Machine-learning estimates, not calculations

rutile GeO2 (P42/mnm), Br on O's site next to Se on O's site | estimated HSE06 | binding energy of the complex (neutral pair from neutral constituents, isolated defects minus complex): 0.24 eV
beta-gallium oxide, Ti–Cr complex (Ti_Ga–Crᵢ) | ML-estimated HSE06 | binding energy of the complex (Ti_Ga⁺¹ + Crᵢ⁺² → (Ti_Ga–Crᵢ)⁺³, isolated defects minus complex): -0.75 eV